crystal & space group & case & method & remark & result \\
\hline
Sn2Ag3Si3P6 & I-43m & Te_P, at the chemical potential limit most favorable to the defect & ML-r2SCAN with HSE06 band edges & further charges may be stable & formation energy with Fermi level in mid gap 1.51 eV \\
Pd5BaAs3 & Cmcm & - & ML-r2SCAN & - & resistivity at 300 K 92 μΩ cm \\
AgCoSb2P2 & Immm & - & ML-r2SCAN & - & energy of formation -0.05 eV per atom \\
C10H13Zr3O3 & P21 & - & ML-r2SCAN+rVV10 & - & mean electron mass 10.0 electron masses \\
WSi3 on amorphous Al2O3 & - & - & ML-r2SCAN & a learned potential made the glass & unrelaxed work of separation 1.31 J/m² \\
Si18.4P6.6Nb6.2O68.8 glass & - & - & ML-r2SCAN with HSE06's shift & a learned potential made the glass; this method failed a lab check & predicted Tauc gap 4.67 eV \\
NiHoGe2 & Cmcm & - & ML-PBEsol & - & shear modulus 43.7 GPa \\
AlFe2O4 (331) surface & Fd-3m & - & ML-r2SCAN & - & adsorption energy of F by r2SCAN -1.74 eV \\
BeCdS2 & I-42d & - & ML-r2SCAN & - & electronic permittivity by r2SCAN 5.37 \\
Ga13Ru2 & P-1 & - & ML-r2SCAN & - & energy of formation -0.14 eV per atom \\
P-3m1 Rb2PtC2(10-10) with a P21/c Ba3P14(10-1) overlayer & - & - & ML-r2SCAN+rVV10 with HSE06 band edges & - & valence offset (film less substrate) -1.64 eV \\
IrSrZn3O6 & R-3c & - & ML-HSE06 & - & predicted band gap 1.23 eV \\
R-3m Ba3V2O8(01-15)/P63mc MoN(10-10) interface, fit 4 & - & - & ML-r2SCAN+rVV10 & this method failed a lab check & work of separation 1.60 J/m² \\
Nb3Co3Sb & Fd-3m & - & ML-r2SCAN & - & predicted band gap 0.00 eV \\
ZnSe/In0.25Al0.75As0.125P0.875 heterostructure on GaAs(001) & - & - & ML-HSE06 + SOC & this method failed a lab check & hole barrier from the first layer into the second -0.19 eV \\
Ru3Au–a-HfO2 interface & - & - & ML-r2SCAN & a learned potential made the glass & unrelaxed work of separation 1.16 J/m² \\